Estimates, from a fitted model

Each compound, then its ML-estimated lattice thermal conductivity [W/(m K)]
Ag7Cd4Si [Pnnm]: 0.78
Yb0.94Fe3.25Os0.75Sb12.07: 1.2
CoSbTb: 3.4
Bi2ISe: 0.72
RuSeBi: 4.6
Cu4ErAg [F-43m]: 2.8
Sb2Te0.84RuSi0.16: 1.4
Cs3Ho3AlAs3P2: 1.2
CuTe3: 2.0
LuSb2Te: 2.2
AsAuSe: 1.4
CsMn2NaP2: 2.8
AlBa3Sb3: 0.9
AsGaSi2: 35
Ge2Ni3Sn: 4.2
RuGe0.18Sb2Te0.82: 1.3